Approximate values from a learned model for real and hypothetical materials (not calculations)

ML-r2SCAN and r2SCAN+rVV10 gives Rb₂C₆O₄Br₂·2H₂O (#14) a static dielectric constant κ of 5.8.
ML-r2SCAN+U predicts that distrontium silicate (#62) has a static dielectric constant κ of 8.
ML-DFT-r2SCAN predicts that FrMg₂TlGa₂F₁₂ (#146) has a static dielectric constant κ of 10.
ML-r2SCAN and r2SCAN+rVV10 gives Al₆Re₃F₃₄ (aluminum rhenium fluoride) (#19) a static dielectric constant κ of 5.4.
ML-r2SCAN+U and HSE06 gives NiAu₂GeO₄ (#13) a static dielectric constant κ of 11.
ML-r2SCAN+U, with HSE06's ε∞ gives CaLa2GeO6 (P21/c) a static dielectric constant κ of 24.
ML-r2SCAN+U and HSE06 gives KNaV₄O₉·2H₂O (#15) a static dielectric constant κ of 8.
ML-DFT-r2SCAN gives lanthanum oxyselenide (#164) a static dielectric constant κ of 16.
ML-r2SCANh gives GaNb7O19 (P321) a static dielectric constant κ of 61.
ML-DFT-r2SCAN predicts that Cu₂InAlSe₄ (copper indium aluminum selenide) (#121) has a static dielectric constant κ of 11.
ML-DFT-r2SCAN predicts that Mg₂Zn₃HBrO₅ (#12) has a static dielectric constant κ of 8.
ML-DFT-r2SCAN predicts that Ba₂YAlS₅ (barium yttrium aluminum sulfide) (#36) has a static dielectric constant κ of 12.
ML-r2SCAN and r2SCAN+rVV10 predicts that Ga2HgAs3P (Cm) has a static dielectric constant κ of 17.
ML-r2SCAN+U and HSE06 gives SnVO4 (Cmmm) a static dielectric constant κ of 48.
ML-r2SCANh gives MgGa₂HfN₄ (magnesium gallium hafnium nitride) (#121) a static dielectric constant κ of 10.
ML-r2SCAN and r2SCAN+rVV10 predicts that Ba3MgBi4Te4 (Pbcm) has a static dielectric constant κ of 21.
ML-r2SCANh predicts that magnesium tungsten oxide (#5) has a static dielectric constant κ of 13.
ML-DFT-r2SCAN predicts that Ru2SiO7 (I-4m2) has a static dielectric constant κ of 27.
ML-DFT-r2SCAN predicts that LaHfO2N (I212121) has a static dielectric constant κ of 45.
ML-DFT-r2SCAN predicts that Ag2YInO4 (P-3m1) has a static dielectric constant κ of 10.
ML-r2SCANh predicts that La₂Au₄Se₉ (lanthanum gold selenide) (#165) has a static dielectric constant κ of 18.
ML-r2SCAN and HSE06 gives K₂Zn₆O₇ (potassium zinc oxide) (#136) a static dielectric constant κ of 10.
ML-r2SCAN and PBEsol+U predicts that Ba₃As₁₄ (barium arsenide) (#166) has a static dielectric constant κ of 16.
ML-DFT-r2SCAN gives Li2Hf2TiPd2F18 (P21) a static dielectric constant κ of 7.
ML-r2SCAN and r2SCAN+rVV10 gives Ga₂PoS₄ (#2) a static dielectric constant κ of 13.
ML-r2SCAN, with HSE06's ε∞ predicts that LuMoS₄ (lutetium molybdenum sulfide) (#13) has a static dielectric constant κ of 18.
ML-DFT-r2SCAN predicts that NiBi2Ta2O9 (Cmc21) has a static dielectric constant κ of 55.
ML-r2SCAN and r2SCAN+rVV10 predicts that CsKS (Pnma) has a static dielectric constant κ of 9.
ML-DFT-r2SCAN predicts that ZnAlPS (#123) has a static dielectric constant κ of 11.
ML-DFT-r2SCAN gives BaTiSn₃O₉ (barium titanium tin oxide) (#188) a static dielectric constant κ of 14.
ML-DFT-r2SCAN predicts that Y₄Zr₃Te₆O₆ (#2) has a static dielectric constant κ of 21.
ML-r2SCAN and HSE06 gives Ba₄BO₇ (#4) a static dielectric constant κ of 15.